Machine-learning estimates, not calculations

| formula | symmetry | case | functional | remark | result |
|---|---|---|---|---|---|
| 4H-SiC | - | rhenium on the carbon site next to interstitial hydrogen | ML-HSE06 | - | complex binding energy with E_F at mid-gap 1.72 eV |
| β-Si3N4 | - | Sn occupying one Si site with Ge occupying one Si site as its nearest neighbour | estimated HSE06 | shallow levels aren't counted | energy of the 0/-2 transition below the conduction band bottom 1.58 eV |
| zircon-type HfSiO4 | - | P-on-Si substitution next to an extra Ni atom between lattice sites | estimated HSE06 | shallow levels aren't counted | E(+4/+3) − E_VBM 0.23 eV |
| bixbyite Sc2O3 | - | 1NN complex of Ga substituting for O with a single K interstitial | ML-estimated HSE06 | shallow levels aren't counted | energy of the +2/+1 transition below the conduction band bottom 2.84 eV |
| α-quartz SiO2 | - | Cu at an interstitial site as a nearest neighbour of the Ga-on-O substitution | ML-estimated HSE06 | - | E_B (neutral) 4.54 eV |
| wurtzite AlN | P63mc | complex of P replacing an Al atom and a K interstitial | estimated HSE06 | shallow levels aren't counted | +3/+1 ionization level above the VBM 3.07 eV |
| diamond cubic Si | Fd-3m | vacancy of Si next to interstitial Ni | ML-HSE06 | shallow levels aren't counted | energy of the -1/-2 transition above the valence band top 0.97 eV |
| HfZrO4 | Pc | nearest-neighbor pair of sulfur at an oxygen site and sodium in place of one zirconium atom, an ordered alloy | ML-predicted HSE06 | shallow levels aren't counted | transition level above valence band (-1/-3) 2.84 eV |
| SiGe, ordered as zinc blende (the real alloy is random) | - | substitutional Ba on the Si site with H at an interstitial site as its nearest neighbour | ML-estimated HSE06 | - | binding energy (positive if they attract) (Ba_Si(-1) + H_i(+1) → Ba_Si–H_i(0)) 1.14 eV |
| ZnS | F-43m | Hf migration by the vacancy mechanism, zinc-blende, on Zn's site, paired with a vacancy of Zn, charge 0 | ML-HSE06 | - | long-range migration barrier 1.72 eV |
| hexagonal La2O3 | P-3m1 | complex of C replacing a La atom and a Li_i interstitial | ML-estimated HSE06 | shallow levels aren't counted | transition level for +3/+2 relative to the VBM 0.54 eV |
| rhombohedral LaAlO3 | R-3c | Nb on the Al site next to substitutional W on the La sublattice | ML-estimated HSE06 | shallow levels aren't counted | energy of the 0/-1 transition above the valence band top 4.55 eV |
| monoclinic HfO2 | P21/c | O interstitial beside a K_Hf substitution | ML-predicted HSE06 | - | complex binding energy for total charge 0 1.72 eV |
| Al2O3 | R-3c | Y migration by the interstitial mechanism, corundum, charge +3 | ML-predicted HSE06 | - | long-range migration barrier 3.79 eV |
| CaF2 | Fm-3m | complex of C in place of one F atom and an extra, interstitial H atom | ML-predicted HSE06 | - | pair binding energy at total charge 0 3.42 eV |
| zinc-blende GaAs | - | La on Ga's site next to interstitial Cr | ML-estimated HSE06 | shallow levels aren't counted | ε(+1/0) − E_V 0.99 eV |
| tetragonal SrTiO3 | I4/mcm | nearest-neighbour pair of Zr occupying one Sr site and Cl occupying one O site | surrogate HSE06 | - | binding energy (attraction positive) for Cl_O(+1) + Zr_Sr(+2) → Cl_O–Zr_Sr(+3) 0.04 eV |
| rock-salt MgO | - | Zr at a site normally held by Mg next to substitutional Zr on the Mg site | ML-HSE06 | - | complex binding energy, Zr_Mg(0) + Zr_Mg(0) + e⁻ → Zr_Mg–Zr_Mg(-1) 1.01 eV |
| rock-salt TaC | - | Mg_C bound to a nearest-neighbour C vacancy | ML-r2SCAN | - | migration enthalpy 4.18 eV |
| diamond (C) | - | Zn_C substitution next to an oxygen interstitial | ML-predicted HSE06 | shallow levels aren't counted | transition level above valence band (0/-1) 2.74 eV |
| GaSb | - | -1 state of substitutional Cu on the Ga sublattice diffusing with a Ga vacancy, zinc-blende | ML-r2SCAN | - | energy barrier for diffusion (excluding formation) 1.59 eV |
| monoclinic ZrO2 | - | W_Zr-K_i pair | ML-estimated HSE06 | shallow levels aren't counted | thermodynamic charge transition level (0/-1) from the valence band 4.98 eV |
| wurtzite ZnO | - | Mg substituting for Zn beside an I_O substitution | ML-estimated HSE06 | - | binding energy for all-neutral constituents 0.01 eV |
| WSe2 | - | Cr interstitial with charge +1, bulk 2H | ML-r2SCAN | - | hopping barrier for long-range diffusion 0.94 eV |
| Ge | Fd-3m | vanadium migration by the interstitial mechanism, diamond-cubic, charge 0 | estimated DFT-r2SCAN | - | migration barrier 0.96 eV |
| cubic Y2O3 | Ia-3 | P substituting for Y in the first coordination shell of P on the Y sublattice | ML-predicted HSE06 | shallow levels aren't counted | ε(+2/0) referenced to the valence band edge 3.61 eV |
| zinc-blende InP | - | P on In's site next to Sc on In's site | estimated HSE06 | - | energy released by the reaction P_In(+2) + Sc_In(0) → P_In–Sc_In(+2) 0.04 eV |
| CuAu-I ordered InGaAs2 | P-4m2 | Be_In-Sb_Ga complex, an ordered alloy | ML-estimated HSE06 | - | pair binding energy for a Fermi level at the valence band's top 0.55 eV |
| cubic ZnTe | - | nearest-neighbour configuration of substitutional N on the Te site and interstitial Be | ML-estimated HSE06 | shallow levels aren't counted | transition level above valence band (+1/-1) 1.79 eV |
| zinc-blende CdTe | - | Li_Cd-H_i pair | surrogate HSE06 | - | binding energy (Fermi level at mid-gap) 0.64 eV |
| litharge-type SnO | - | Br on O's site next to Mo on Sn's site | ML-predicted HSE06 | - | binding energy in the neutral charge state 0.09 eV |
| bixbyite In2O3 | - | nearest-neighbour configuration of the C_i defect and Si on the In sublattice | surrogate HSE06 | - | pair binding energy (Si_In(+1) + C_i(+2) → Si_In–C_i(+3)) 1.27 eV |